Q: What does ML-r²SCAN give for the Nb3Ru (310) surface (space group Pm-3n)?
A: The work function φ is 4.0 eV.

Q: What does ML-r²SCAN give for the (102) surface of Nb5AlSn2 (space group I4/mcm)?
A: The work function φ is 4.1 eV.

Q: What does ML-PBEsol give for the CaTi2Ir3 (113) surface (space group P4/mmm)?
A: The work function φ is 3.7 eV.

Q: What does ML-r²SCAN give for the Sc5AsSe4 (107) surface (space group Immm)?
A: The work function φ is 3.1 eV.